formula	theory	remark	estimated bandgap without tail states [eV]
a-As$_{17}$Ga$_{20}$Ge$_{15}$Se$_{48}$	ML-r2SCAN+D3	a learned potential made the glass	1.7